Learned estimates of DFT results for known or invented materials (not first-principles results):

ML-r²SCAN+rVV10 run on C2H6F3NOSi (space group P21/c) finished: hole mass = 13.1 m_e
an ML model of a dielectric-dependent hybrid+SOC run on junction between β-Al0.25In0.5Ga1.25O3 and β-Ga2O3 on a (−201) β-Al1.25In0.25Ga0.5O3 substrate (remark: this method failed a lab check) finished: hole barrier from the first layer into the second = 0.41 eV
ML-r2SCAN meta-GGA run on Sr3CdNi2O9 (space group C2/c) finished: predicted band gap = 0.24 eV
ML-r2SCAN meta-GGA run on SrCaPtO4 (space group Imma) finished: static dielectric constant = 10.5
ML-r²SCAN+rVV10 with HSE06 band edges run on film of LiF(100) on LiCl(100), fit 2 finished: valence offset (film less substrate) = -2.48 eV
ML-HSE06 hybrid DFT run on Ba2Hf3O8(100) slab (space group C2/m), from the bulk band edges finished: ionization energy = 3.80 eV
ML-r²SCAN+rVV10 run on Na2InGaTe4 (space group I-4) finished: hole mass = 0.63 m_e
ML-r²SCAN+rVV10 with HSE06 band edges run on CoSi(110)/SnSb2Te4(0001) interface (remark: this method failed a lab check) finished: electron barrier = -0.04 eV